Task: estimate the ML-r²SCAN result for Ta₂₄GaSiRh₇C₇ (P6/mmm, hexagonal).
Answer: E_form -0.5 eV atom⁻¹